Learned estimates of DFT results for possibly hypothetical materials:

According to ML-r²SCAN, K2Hf4O3N3 [P-3m1] has an enthalpy of formation of -2.26 eV per atom.
At the ML-r²SCAN+rVV10 level, tetragonal Hf2ZnBi4 [P-4m2] shows a bulk modulus B0 of 76 GPa.